Approximate values from a learned model for materials that may not exist:

When amorphous Zn66Ga27Sn7 oxide is calculated with ML-r²SCAN+rVV10 (remark: a learned potential made the glass), the density is 5.55 g/cm³.
We ran ML-r²SCAN+rVV10 on glassy hafnium boron oxide (B/(Hf+B) = 0.32) (remark: a learned potential made the glass) and found that its density is 7.57 g/cm³.
When amorphous N86Mg14 oxide is calculated with ML-r²SCAN+rVV10 (remark: a learned potential made the glass), the density is 3.28 g/cm³.
When glassy Se-Sb-Ge (24 at.% Sb and 15 at.% Ge, balance Se) is calculated with ML-r²SCAN+rVV10 (remark: a learned potential made the glass), the density is 4.78 g/cm³.
When amorphous Ti26Te23Sn22Se29 is calculated with ML-r²SCAN+rVV10 (remark: a learned potential made the glass), the density is 5.31 g/cm³.
We ran ML-r²SCAN+rVV10 on amorphous As23Ge13Te64 (remark: a learned potential made the glass) and found that its density is 5.35 g/cm³.
We ran ML-r²SCAN+rVV10 on glassy silicon phosphorus lanthanum calcium oxide (P/(Si+P+La+Ca) = 0.22, La/(Si+P+La+Ca) = 0.13, Ca/(Si+P+La+Ca) = 0.09) (remark: a learned potential made the glass) and found that its density is 2.98 g/cm³.
We ran ML-r²SCAN+rVV10 on amorphous Ge45Ag32Ga23 oxide (remark: a learned potential made the glass) and found that its density is 5.41 g/cm³.
We ran ML-DFT (r2SCAN) on melt-quenched amorphous Nb-Mo (41 at.% Mo, balance Nb) (remark: a learned potential made the glass) and found that its density is 8.91 g/cm³.
We ran ML-r²SCAN+rVV10 on glassy hafnium titanium yttrium oxide (Ti/(Hf+Ti+Y) = 0.4, Y/(Hf+Ti+Y) = 0.09) (remark: a learned potential made the glass) and found that its density is 7.02 g/cm³.
When amorphous Mg49Sn26In25 oxide is calculated with ML-r²SCAN+rVV10 (remark: a learned potential made the glass), the density is 5.34 g/cm³.
We ran ML-r²SCAN+rVV10 on glassy strontium yttrium boron oxide (Y/(Sr+Y+B) = 0.38, B/(Sr+Y+B) = 0.19) (remark: a learned potential made the glass) and found that its density is 4.46 g/cm³.
We ran ML-DFT (r2SCAN) on amorphous Fe68B24Si8 (remark: a learned potential made the glass) and found that its density is 6.97 g/cm³.
When glassy niobium gallium oxide (Ga/(Nb+Ga) = 0.43) is calculated with ML-r²SCAN+rVV10 (remark: a learned potential made the glass), the density is 4.49 g/cm³.
We ran ML-r²SCAN+rVV10 on glassy aluminum phosphorus magnesium silicon oxide (P/(Al+P+Mg+Si) = 0.15, Mg/(Al+P+Mg+Si) = 0.11, Si/(Al+P+Mg+Si) = 0.09) (remark: a learned potential made the glass) and found that its density is 2.91 g/cm³.
We ran ML-r²SCAN+rVV10 on amorphous Sn41Ga33Ti20Si6 oxide (remark: a learned potential made the glass) and found that its density is 5.45 g/cm³.
We ran ML-r²SCAN+rVV10 on amorphous Si66B15P11Mg8 oxide (remark: a learned potential made the glass) and found that its density is 2.24 g/cm³.
We ran ML-r²SCAN+rVV10 on glassy indium strontium oxide (Sr/(In+Sr) = 0.33) (remark: a learned potential made the glass) and found that its density is 5.99 g/cm³.
We ran ML-r²SCAN+rVV10 on amorphous W53Sn47 oxide (remark: a learned potential made the glass) and found that its density is 6.09 g/cm³.
We ran ML-r²SCAN+rVV10 on amorphous Si64C23Pb9Sr4 oxide (remark: a learned potential made the glass) and found that its density is 2.97 g/cm³.
We ran ML-r²SCAN+rVV10 on amorphous Al55In45 oxide (remark: a learned potential made the glass) and found that its density is 4.99 g/cm³.
When glassy Te-Ge-Se (29 at.% Ge and 17 at.% Se, balance Te) is calculated with ML-r²SCAN+rVV10 (remark: a learned potential made the glass), the density is 5.13 g/cm³.
We ran ML-r²SCAN+rVV10 on glassy titanium niobium silicon zirconium oxide (Nb/(Ti+Nb+Si+Zr) = 0.24, Si/(Ti+Nb+Si+Zr) = 0.18, Zr/(Ti+Nb+Si+Zr) = 0.08) (remark: a learned potential made the glass) and found that its density is 3.89 g/cm³.
When amorphous La68Te18Ni14 oxide is calculated with ML-r²SCAN+rVV10 (remark: a learned potential made the glass), the density is 6.04 g/cm³.